Estimated by a model fitted to DFT

Calculations on the Bi-on-C substitution directly beside substitutional As on the C site in C (space group Fd-3m) with ML-predicted HSE06 (remark: shallow levels aren't counted) yield a (0/-1) level measured from the valence band maximum of 4.78 eV.
Calculations on the 1NN complex of Sr substituting for Mg with one F atom in place of a host O atom in rock-salt MgO with ML-estimated HSE06 (remark: shallow levels aren't counted) yield a 0/-1 level below the conduction band minimum of 0.17 eV.
Calculations on a pair made of lutetium replacing aluminum and an interstitial vanadium atom in α-Al$_{2}$O$_{3}$ (space group R$\bar{3}$c) with estimated HSE yield a binding energy of the complex (energy released on pairing) for (Lu$_{\mathrm{Al}}$-vanadium$_{\mathrm{i}}$)$^{2+}$ formed from Lu$_{\mathrm{Al}}^{0}$ + vanadium$_{\mathrm{i}}^{2+}$ of 0.25 eV.
Calculations on the B_Si-Sn_Si complex in beta-Si3N4 (space group P63/m) with estimated HSE06 yield a binding energy in the neutral charge state of 0.32 eV.
With ML-estimated HSE06, we obtain for the C-on-B substitution adjacent to an extra Li atom between lattice sites in hexagonal BN (remark: shallow levels aren't counted) a depth of the +1/0 level below the CBM of 2.16 eV.
With surrogate HSE06, we obtain for the Zn_In substitutional defect paired with an interstitial Ni atom at nearest-neighbour distance in CuAu-I ordered InGaAs2 (space group P-4m2) (an ordered alloy) a binding energy (Fermi level at mid-gap) of 0.39 eV.
With ML-estimated HSE06, we obtain for a nearest-neighbor pair of a Cu interstitial and substitutional Fe on the Ga sublattice in beta-Ga2O3 (space group C2/m) a reaction energy gain for Fe_Ga(-1) + Cu_i(+1) → Fe_Ga–Cu_i(0) of 0.83 eV.
Calculations on interstitial Cr with one Be atom in an interstitial position as its nearest neighbour in silicon with ML-predicted HSE06 yield a binding energy with the Fermi level at the conduction band's bottom of 0.85 eV.